Estimates for ideal, clean interfaces

ML-r²SCAN+rVV10 gives a copper(111) coating on Nb-terminated Nb$_{2}$AlC(0001) (211 MAX type) (remark: this method has passed no lab check, and failed one on pairs that react) an ideal work of separation of 4.28 J m-2.